Y4Ir4Ga (space group C2/m) by ML-DFT-r2SCAN -> bulk modulus B 124 GPa
K3LiSiO4 (space group P21/c) by ML-DFT-r2SCAN -> predicted band-gap energy 4.54 eV
Sm8HfPd7Sb16 (space group I-4m2) by ML-DFT-r2SCAN -> bulk modulus B 80 GPa
Tl2VRuO3F5 (space group I4/mmm) by ML-r2SCAN+rVV10 -> hole eff. mass 1.96 m0
Cu2Au2Si (space group Fmm2) by ML-DFT-r2SCAN -> formation energy from the elements 0.02 eV atom⁻¹
Mg2SiGeBi4O12 (space group P1) by ML-DFT-r2SCAN -> hole eff. mass 2.86 m0
SrSmInSeS3 (space group Pnma) by ML-r2SCAN+rVV10 -> formation energy from the elements -1.83 eV atom⁻¹
amorphous Al85Sc15 oxynitride with 40% N by ML-DFT-r2SCAN (remark: a learned potential made the glass) -> E_form -2.38 eV atom⁻¹